Estimates from a network trained on simulations for materials that may not exist (not first-principles results)

ML-rev-vdW-DF2 predicts that NaK2Te2I (P6_3/mmc) has a predicted band gap of 0.60 eV.